# Properties predicted by machine learning for materials that may not exist (not first-principles results)

Calculations on GeBPO5 (C2/c, #15) with ML-r2SCAN yield an electronic permittivity of 3.27.
Calculations on Cu3Al5As2Se6 (I213) with ML-r2SCAN yield an electronic permittivity by r2SCAN of 7.30.
With ML-r2SCAN, we obtain for GaCdLiNaSe4 (P-1, #2) an electronic permittivity by r2SCAN of 5.69.
With ML-HSE06, we obtain for RuBaSrO6 (R3m, #160) an electronic permittivity of 5.20.
Calculations on Ba2RbGeO4 (R-3, #148) with ML-HSE06 yield an electronic permittivity of 3.38.
Calculations on Al3GaP4 (Pm, #6) with ML-HSE06 yield an electronic permittivity of 7.73.
With ML-HSE06, we obtain for Sr3LaRhO6 (P63/m) an electronic permittivity of 4.07.
Calculations on Nb3Ta2Fr5O10F10 (I4/m, #87) with ML-r2SCAN yield an electronic permittivity of 3.35.